About these data: all values are estimated by a machine-learned model of the named method and are neither calculated nor measured. Some random noise has been added.

For the dopant-decorated vacancy Be4V in Si (Fd-3m) after capturing a single Ni interstitial, ML-HSE06 gives the neutral-interstitial binding energy as about 1.8 eV.
Density functional theory with ML-r2SCAN+rVV10 puts the relaxed work of separation (cost per unit area of detaching the film, with the impurity on the more favourable face) for the Co(0001)/A-type sesquioxide-type La2O3(0001) interface with C at a coverage of 1/4 ML (remark: this method failed a lab check: a work of adhesion's change between two substrates) at about 1.2 J/m2.
The ML-r2SCAN+rVV10 number for the relaxed interfacial work of separation of the Ir(001)/ZrSiO4(100) (zircon structure) interface with 1.0e15 F atoms per square centimetre (remark: this method failed a lab check: a work of adhesion's change between two substrates) is 1.31 J/m².
Estimated work of separation after relaxation for Pd(111) on SiO2(101) (α-cristobalite structure) with Cl at 4.9 atoms per nm² between them (remark: not checked against measurements) (ML-r2SCAN): 0.01 J/m2.
Based on ML-HSE06, the pairwise binding energy for Ru occupying one Si site paired with a vacancy on the Hf sublattice at nearest-neighbour distance in HfSiO4 (I41/amd) (remark: all defects neutral) is estimated at 3.4 eV.
The ML-HSE06 defect-pair binding energy for a substitutional Ba atom paired with the Cr-on-Ge substitution at nearest-neighbour distance in germanium (remark: all defects neutral) is 1.40 eV.
In ML-HSE06, the defect binding energy (pair and separate parts all uncharged, positive means bound) associated with an adsorbed S atom and an extra H atom on the monolayer side by side in monolayer MoTe2 is 1.68 eV.
We report the ML-r2SCAN+rVV10 work of separation for a film of Re(0001) on WO3(010) (monoclinic tungsten trioxide structure) with H at an areal density of 9.9 nm^-2 at the interface (remark: this method failed a lab check: a work of adhesion's change between two substrates) as 0.8 J/m².
Within the ML-HSE06 approximation, the pair binding strength (energy by which the neutral pair lies below its separate neutral constituents) for the Pt_W substitutional defect immediately neighbouring one vanadium atom adsorbed on the sheet in monolayer WSe2 takes the value about 3.58 eV.
Estimated interfacial work of separation (both surfaces relaxed, impurity retained by the one that binds it more strongly) for Ir(001) on antifluorite-type Na2O(111) with a sheet density of 6.7e14 F atoms per cm² between them (remark: not checked against measurements) (ML-r2SCAN): about 0.8 J/m².
The entry for one Sc atom in an interstitial position in the first coordination shell of Zn substituting for Mo in MoS2 (P63/mmc) records the ML-HSE06 pair binding strength (energy by which the neutral pair lies below its separate neutral constituents) as 3.43 eV.
